Surrogate-model predictions for possibly hypothetical materials.

Crystal; Symmetry; Theory; Conduction spin splitting [meV]
Zr2N2Se; No. 71; ML-r²SCAN + SOC; 0.0
Ge2Si5As5; P2/m; ML-r²SCAN + SOC; 0.0
Rb2Zn2OTe2; No. 47; ML-r²SCAN + SOC; 0.0
Cs2AgKV2O7; No. 12; ML-r²SCAN + SOC; 0.0
SrCaSc2O5; P21; ML-r²SCAN + SOC; 0.0
Cs2RuO2F4; No. 139; ML-r²SCAN + SOC; 0.0
NbSbO4; No. 7; ML-r²SCAN + SOC; 23.8
Cs8Rb3Na2Br13; P-1; ML-r²SCAN + SOC; 0.0
RaSi7Ag2P14; No. 62; ML-r²SCAN + SOC; 0.0
YTeBr; No. 59; ML-r²SCAN + SOC; 0.0
RaYGe4N7; No. 186; ML-r²SCAN + SOC; 0.0
RbLiP2O6; No. 44; ML-r²SCAN + SOC; 0.0